Predictions of a model fitted to DFT for possibly hypothetical materials

TaGaO₄ (space group Pnna), paired Ga-on-Ta and Ta-on-Ga antisites, charge: 0
functional: ML-r²SCAN
energy cost of swapping two nearby atoms: 1.29 eV

Bi₂TeS₂ (space group R3̄m)
functional: ML-HSE06
predicted bandgap: 1.40 eV

amorphous 82.7SiO₂–4.7La₂O₃–6.3TiO₂–6.3MgO (mol%)
functional: an ML model of a learned potential
density ρ: 2.60 g/cm³

Sr₄SiTeSe (space group Pnma)
functional: ML-r²SCAN+rVV10
B0: 34.1 GPa